These calculated values have been blurred a little, so none is exact

baddeleyite-type HfO₂, nearest-neighbor Ti_{Hf}–Ca_{Hf} pair
functional: approximate HSE06
remark: the host may rearrange around Ca_Hf–Ti_Hf(0); the host may rearrange around Ca_Hf(0)
pair binding energy (neutral defects, isolated defects minus complex): 0.52 eV